Estimated by a model fitted to DFT

Within ML-estimated r²SCAN+rVV10, a Pm-3m PrHg(111)/P6_3mc BeO(0001)A junction (remark: this method failed a lab check: work of separation) is found to have an interface separation energy of 2.03 J m-2. Within ML-estimated r²SCAN+rVV10, a F-43m GaAs(100)/Fm-3m BaTe(100) junction is found to have an interface separation energy of 0.54 J m-2. a P2_1 HfZrO4(10-2) [ferroelectric hafnia (210)]/R-3c Fe2O3(01-12) junction was studied in ML-estimated r²SCAN+rVV10, where its interface separation energy equals 1.85 J m-2. Fm-3m Ag(110) on Pna21 ZnCl2(010) was studied in ML-estimated r²SCAN+rVV10 (remark: this method failed a lab check: work of separation), where its interface separation energy equals 0.68 J m-2. Pnma MoO3(100) on Cc Cu2GeSe3(010) was studied in ML-estimated r²SCAN+rVV10, where its interface separation energy equals 0.33 J m-2. Within ML-estimated r²SCAN+rVV10, a P-6m2 MoP(10-10)/P4_2/mnm NiF2(100) junction (remark: this method failed a lab check: work of separation) is found to have an interface separation energy of 0.62 J m-2. Within ML-estimated r²SCAN+rVV10, a Pnma TiB(001)/P4_2/mnm CoGa3(001) junction is found to have an interface separation energy of 4.04 J m-2. Within ML-estimated r²SCAN+rVV10, Fm-3m PbF2(110) on P-4m2 InGaAs2(100) [zincblende (110)] is found to have an interface separation energy of 0.81 J m-2. Os(0001) on Ti-ended Ti2AlC(0001) (211 MAX structure) was studied in ML-estimated r²SCAN+rVV10 (remark: this method has passed no lab check, and failed one on pairs that react), where its work of interfacial separation per unit area equals 5.77 J m-2. P42/mnm MgTa2O6(101) on R-3c AlF3(10-14) was studied in ML-estimated r²SCAN+rVV10, where its interface separation energy equals 1.28 J m-2. Within ML-estimated r²SCAN+rVV10, a P4/nmm TaMoN(001)/Pm-3m YAg(110) junction is found to have an interface separation energy of 1.97 J m-2. Within ML-estimated r²SCAN+rVV10, a Pbcn W2C(101)/Cmcm DyCl3(010) junction (remark: this method failed a lab check: work of separation) is found to have an interface separation energy of 1.08 J m-2. a P4/mmm BaNb4O6(100)/Pnma Ir2Si(001) junction was studied in ML-estimated r²SCAN+rVV10, where its interface separation energy equals 3.47 J m-2. an I4_1/amd Zr9S2(101)/P6_3mc AlN(11-20) junction was studied in ML-estimated r²SCAN+rVV10 (remark: this method failed a lab check: work of separation), where its interface separation energy equals 2.4 J m-2. Ccce AuSn4(010) on P63/mmc Tm(0001) was studied in ML-estimated r²SCAN+rVV10, where its interface separation energy equals 2.74 J m-2. Within ML-estimated r²SCAN+rVV10, an I4/mcm Cr5B3(101)/P4/mmm CoPt(001) junction is found to have an interface separation energy of 5.46 J m-2. a Cmc2_1 MoP2(010)/Imma Zn2SnO4(011) [spinel (111)] junction was studied in ML-estimated r²SCAN+rVV10 (remark: this method failed a lab check: work of separation), where its interface separation energy equals 2.16 J m-2. Within ML-estimated r²SCAN+rVV10, a Cmcm CaAg(010)/Fm-3m Mg2Si(111) junction (remark: this method failed a lab check: work of separation) is found to have an interface separation energy of 1.11 J m-2. Within ML-estimated r²SCAN+rVV10, Pm-3m YPt3(111) on P4/nmm PrOBr(001) (remark: this method failed a lab check: work of separation) is found to have an interface separation energy of 0.56 J m-2. Within ML-estimated r²SCAN+rVV10, a P6/mmm AlB2(0001)/P6_3/mmc Hf2S(0001) junction is found to have an interface separation energy of 5.08 J m-2. Within ML-estimated r²SCAN+rVV10, an I4/mmm Pt2Si(112)/Fm-3m HgF2(110) junction (remark: this method failed a lab check: work of separation) is found to have an interface separation energy of 2.25 J m-2. a P-6m2 MoP(0001)/Fm-3m YSb(100) junction was studied in ML-estimated r²SCAN+rVV10, where its interface separation energy equals 2.68 J m-2. Within ML-estimated r²SCAN+rVV10, a C2/m TaSb2(20-1)/C2/m MgV2O6(10-1) junction (remark: this method failed a lab check: work of separation) is found to have an interface separation energy of 0.36 J m-2. Re(0001) on TeO2(101) (paratellurite structure) was studied in ML-estimated r²SCAN+rVV10 (remark: this method failed a lab check: a work of adhesion's change between two substrates), where its work of interfacial separation per unit area equals 1.59 J m-2. a Fm-3m Au(111)/Pnma Ca2Si(001) junction was studied in ML-estimated r²SCAN+rVV10 (remark: this method failed a lab check: work of separation), where its interface separation energy equals 2.15 J m-2. Within ML-estimated r²SCAN+rVV10, a P4_2/mnm MgF2(101)/Pbcm PbO(100) junction is found to have an interface separation energy of 0.26 J m-2. Within ML-estimated r²SCAN+rVV10, a Pm-3m TiRe(110)/Fd-3m LiGa(111) junction is found to have an interface separation energy of 2.69 J m-2. Within ML-estimated r²SCAN+rVV10, Pm-3m YZn(100) on Pa-3 FeS2(100) (remark: this method failed a lab check: work of separation) is found to have an interface separation energy of 3.03 J m-2. Within ML-estimated r²SCAN+rVV10, an I4/mcm Ta2Ni(110)/P2_1/m TiS3(001) junction (remark: this method failed a lab check: work of separation) is found to have an interface separation energy of 3.66 J m-2. a P-31m Ta2N(11-2-1)/I-42m Cu2CdGeTe4(110) junction was studied in ML-estimated r²SCAN+rVV10 (remark: this method failed a lab check: work of separation), where its interface separation energy equals 1.89 J m-2. Within ML-estimated r²SCAN+rVV10, a Fd-3m SrPd2(111)/P4/mmm MnIr(112) junction is found to have an interface separation energy of 2.64 J m-2. an I-4 Zr3Te(100)/Pnma Ir3Si4(100) junction was studied in ML-estimated r²SCAN+rVV10, where its interface separation energy equals 3.39 J m-2.